To the reader: each result here is what a machine-learned model estimates the named functional would give, not a calculation or measurement. Some random noise has been added.

The table lists the ML-predicted HSE06 pair binding energy (neutral charge states, negative if unbound) for the first-neighbour pair formed by the Hf interstitial and the Ga-on-Ti substitution in tetragonal SrTiO3 as 3.4 eV.
For a single Co interstitial as a nearest neighbour of the Fe_i defect in β-Ga2O3 (remark: all defects neutral), the ML-predicted HSE06 pair binding energy is 0.34 eV.
The ML-predicted HSE06 data give the binding energy (energy released when two neutral defects form a neutral pair) for rutile TiO2 containing Ge on the Ti sublattice and an extra Fe atom between lattice sites as nearest neighbours as 0.83 eV.
Our ML-predicted HSE06 estimate of the neutral-state binding energy for an interstitial Pd atom as a nearest neighbour of interstitial Ta in Al2O3 (R-3c) is about 2.12 eV.
In this work, the pair binding energy for S substituting for O in the first coordination shell of one Ge atom in place of a host Cu atom in Cu2O (remark: all defects neutral) at the ML-predicted HSE06 level is 0.0 eV.
For the pair binding strength (energy by which the neutral pair lies below its separate neutral constituents) for the nearest-neighbour configuration of an interstitial Mn atom and Bi on the O sublattice in litharge-type SnO, the ML-predicted HSE06 value is 0.6 eV.
The table lists the ML-predicted HSE06 defect-pair binding energy (all species neutral, positive for attraction) for Fe at an interstitial site and one W atom in an interstitial position side by side in BeO as 0.6 eV.
For reference, the ML-predicted HSE06 binding energy (cost of moving the two defects far apart, all species neutral) for Sn occupying one Ga site and substitutional Nb on the Ga site side by side in β-Ga2O3 is about -0.7 eV.
Applied to rutile GeO2 with an extra Co atom between lattice sites sitting right next to the Ni-on-Ge substitution, ML-predicted HSE06 gives the binding energy (energy released when two neutral defects form a neutral pair) as 3.4 eV.
We consider N occupying one O site in the first coordination shell of an extra Fe atom between lattice sites in polar orthorhombic HfO2, for which the ML-predicted HSE06 pair binding energy (neutral charge states, negative if unbound) is about 4.1 eV.
Estimated binding energy (energy released when two neutral defects form a neutral pair) for monolayer MoSe2 with an added Cl atom on top of the layer sitting right next to Si on the Se sublattice (ML-predicted HSE06): 2.9 eV.
Entry for a defect pair in Al2O3 (C2/m) with an interstitial Na atom next to Te on the O sublattice (remark: all defects neutral): ML-predicted HSE06 defect-pair binding energy = -0.6 eV.
Turning to a complex of Pt occupying one Sn site and the W interstitial at nearest-neighbour separation in SnO (P4/nmm), the ML-predicted HSE06 complex binding energy (sum of the two neutral formation energies minus that of the neutral pair) amounts to 3.1 eV.
The ML-predicted HSE06 pair binding energy (energy of the isolated neutral defects minus that of the neutral pair) for a pair of adjacent defects in bixbyite In2O3 comprising the H_O substitutional defect and the Zr_In substitutional defect is 0.6 eV.
For the neutral binding energy (referenced to the two isolated neutral defects, positive if pairing is favoured) for a single Zn interstitial with an extra Cu atom between lattice sites as its nearest neighbour in SnO2, the ML-predicted HSE06 value is about 0.23 eV.
The entry for As at a site normally held by O with one H atom in place of a host O atom as its nearest neighbour in anatase TiO2 records the ML-predicted HSE06 pair binding strength (energy by which the neutral pair lies below its separate neutral constituents) as 0.07 eV.
With the ML-predicted HSE06 functional, the defect-pair binding energy for the nearest-neighbour pair of the Si-on-Ti substitution and P substituting for O in TiO2 (P42/mnm) (remark: all defects neutral) works out to 1.1 eV.
